Compound  Symmetry  System  Theory  Remark  Result
K6TaNbTe2Se6  C2/m  temperature: 300  ML-r2SCAN  -  Tr(κ_L)/3 of the isotopically pure material at 300 K (BTE, r2SCAN functional) 0.316 W/mK
Ti10V3Ga4Sn6C2  P42/mmc  -  ML-r2SCAN  -  bulk modulus B 124 GPa
Ag2P3  C2/m  substitutional tin impurity at the phosphorus site  ML-HSE06  further charges may be stable  ε(0/-1) − E_v 0.10 eV
Fe  P63/mmc  dilute limit of Ga doping  ML-r2SCAN  -  solution enthalpy referenced to the pure solute element -0.42 eV